* interface between NbIr3 and CdSe (0001): ML-r²SCAN interfacial energy 1.46 J/m2